1. Mg3Al3Sb5 (P1): ML-r²SCAN electronic permittivity by r2SCAN 9
2. MgTiO3 (R-3c), interstitial Mg: ML-r2SCAN with HSE06 band edges (remark: further charges may be stable) transition level above valence band (+1/0) 4.1 eV
3. Al2PbO5 (Cmcm): ML-r²SCAN hole mass 1.6 m_e
4. Cs4Zr5O12 (R-3m): ML-r2SCAN+rVV10 hole mass 4 m_e